{"compound": "Cs8In2Na2OS7", "space_group": "P1", "method": "ML-r2SCAN", "direction-averaged coefficient of linear thermal expansion (CLTE) at 300 K [10⁻⁶/K]": 26.9}
{"compound": "Na11LiAl4F24", "space_group": "R-3", "system": "(0001) surface, from the bulk band edges", "method": "ML-HSE06", "ionization potential [eV]": 8.92}